# A fitted model's guesses for materials that may not exist

We ran ML-DFT-r2SCAN on the MoAg/amorphous SiO2 interface (remark: a learned potential made the glass; this method failed a lab check) and found that its effective work function is 3.89 eV. When the Nb3Cu/amorphous Al2O3 interface, with 4.5 interfacial O atoms per nm² is calculated with ML-DFT-r2SCAN (remark: a learned potential made the glass; this method failed a lab check), the effective work function is 4.27 eV. We ran ML-DFT-r2SCAN on the Lu3In/amorphous Al2O3 interface (remark: a learned potential made the glass; this method failed a lab check) and found that its effective work function is 3.43 eV. We ran ML-DFT-r2SCAN on Ti3Pd on amorphous HfO2 (remark: a learned potential made the glass; this method failed a lab check) and found that its effective work function is 3.60 eV. We ran ML-DFT-r2SCAN on the NbSi/amorphous HfSiO4 interface (remark: a learned potential made the glass; this method failed a lab check) and found that its effective work function is 4.28 eV. When the crystalline Nb3YC4/amorphous Al2O3 interface is calculated with ML-DFT-r2SCAN (remark: a learned potential made the glass; this method failed a lab check), the effective work function is 3.78 eV. When the AuMn/amorphous ZrO2 interface is calculated with ML-DFT-r2SCAN (remark: a learned potential made the glass; this method failed a lab check), the effective work function is 4.48 eV. We ran ML-DFT-r2SCAN on the ZrRu/amorphous SiO2 interface (remark: a learned potential made the glass; this method failed a lab check) and found that its effective work function is 3.69 eV. When the Be3Sc/amorphous Al2O3 interface is calculated with ML-DFT-r2SCAN (remark: a learned potential made the glass; this method failed a lab check), the effective work function is 3.48 eV. When the YSb/amorphous HfO2 interface is calculated with ML-DFT-r2SCAN (remark: a learned potential made the glass; this method failed a lab check), the effective work function is 3.42 eV. When the crystalline Zr3Nb/amorphous HfO2 interface, with 2 interfacial O atoms per nm² is calculated with ML-DFT-r2SCAN (remark: a learned potential made the glass; this method failed a lab check), the effective work function is 3.58 eV. When the crystalline Cd3Ta/amorphous HfO2 interface, with 7 interfacial O atoms per nm² is calculated with ML-DFT-r2SCAN (remark: a learned potential made the glass; this method failed a lab check), the effective work function is 4.46 eV.